1. Co3Pb on amorphous Al2O3: ML-r2SCAN (remark: a learned potential made the glass) unrelaxed interfacial separation energy per unit area 0.21 J m-2
2. a-Al$_2$O$_3$ covered by MgNb: ML-r2SCAN (remark: a learned potential made the glass) unrelaxed interfacial separation energy per unit area 1.64 J m-2
3. crystalline TiN on amorphous HfSiO4 with 2 O/nm² between them: ML-r2SCAN (remark: a learned potential made the glass) unrelaxed interfacial separation energy per unit area 2.12 J m-2
4. Y3Ni on amorphous ZrO2: ML-r2SCAN (remark: a learned potential made the glass) unrelaxed interfacial separation energy per unit area 4.44 J m-2
5. a-Al$_2$O$_3$ covered by crystalline TaCr: ML-r2SCAN (remark: a learned potential made the glass) unrelaxed interfacial separation energy per unit area 3.23 J m-2
6. a-HfSiO$_4$ covered by CuSi: ML-r2SCAN (remark: a learned potential made the glass) unrelaxed interfacial separation energy per unit area 0.78 J m-2
7. a-HfO$_2$ covered by La$_3$Mg: ML-r2SCAN (remark: a learned potential made the glass) unrelaxed interfacial separation energy per unit area 2.93 J m-2
8. a-Al$_2$O$_3$ covered by crystalline Nb$_3$ScN$_4$: ML-r2SCAN (remark: a learned potential made the glass) unrelaxed interfacial separation energy per unit area 1.38 J m-2